According to ML-r2SCAN+rVV10, Ir(111) on V-ended V3Si(111) (A15 structure) (remark: this method failed a lab check) has an ideal work of separation of 5.25 J/m².
According to ML-r2SCAN+rVV10, a Sn(100) coating on RhSi(001) (FeSi type) (remark: this method failed a lab check) has an ideal work of separation of 1.62 J/m².
According to ML-r2SCAN+rVV10, a Ni(001) coating on SrO(110) (rock salt type) (remark: this method failed a lab check) has an ideal work of separation of 1.74 J/m².
According to ML-r2SCAN+rVV10, a Na(110) coating on SiO2(101) (α-cristobalite structure) (remark: this method failed a lab check) has an ideal work of separation of 0.20 J/m².
According to ML-r2SCAN+rVV10, Bi(0001) on Ta2O5(111) (B-type pentoxide structure) (remark: this method failed a lab check) has an ideal work of separation of 0.31 J/m².
According to ML-r2SCAN+rVV10, a Pd(001) coating on Mo-ended Mo2B(001) (CuAl2 type) (remark: this method failed a lab check) has an ideal work of separation of 5.30 J/m².
According to ML-r2SCAN+rVV10, an Os(0001) coating on MoB(112) (α-MoB type) (remark: this method failed a lab check) has an ideal work of separation of 5.06 J/m².
At the ML-r2SCAN+rVV10 level, a V(110) coating on MoB(112) (α-MoB type) (remark: this method failed a lab check) shows an ideal work of separation of 5.30 J/m².
At the ML-r2SCAN+rVV10 level, a Zn(0001) coating on C(111) (diamond structure) (remark: this method failed a lab check) shows an ideal work of separation of 0.62 J/m².
According to ML-r2SCAN+rVV10, a Sb(0001) coating on Si-ended La2SiO5(010) (X1 oxyorthosilicate type) (remark: this method failed a lab check) has an ideal work of separation of 0.33 J/m².
According to ML-r2SCAN+rVV10, a Tl(0001) coating on BeO(11−20) (wurtzite type) (remark: this method failed a lab check) has an ideal work of separation of 0.35 J/m².
According to ML-r2SCAN+rVV10, a Sc(0001) coating on YB2(10−11) (aluminium diboride type) (remark: this method failed a lab check) has an ideal work of separation of 2.90 J/m².